Learned estimates of DFT results for real and hypothetical materials

Al4Ir5V in #123 by ML-r2SCAN => plasma frequency 4.21 eV